# Values estimated by a neural network (not simulated directly)

Calculations on Rb2Zn5As4 (Cmcm) (temperature: 300) with ML-DFT (r2SCAN) yield a κL (avg., isotopically pure, 300 K, r2SCAN-BTE) of 1.5 W/(m·K).